Machine-learning estimates, not calculations

estimated r2SCAN+rVV10 run on Sb₂S₃(101) covered by YIr₂(110) (remark: this method failed a lab check: work of separation) finished: work of separation = 2.4 J/m²
estimated r2SCAN+rVV10 run on NbBO₄(110) covered by Mo(110) (remark: this method failed a lab check: work of separation) finished: work of separation = 2.5 J/m²
estimated r2SCAN+rVV10 run on film of Re(0001) on HfC(001) (rock salt type) (remark: this method has passed no lab check, and failed one on pairs that react) finished: work of separation = 3.5 J/m²
estimated r2SCAN+rVV10 run on Fm-3m ThSe(100) on C2/m TaAs2(20-1) finished: work of separation = 2 J/m²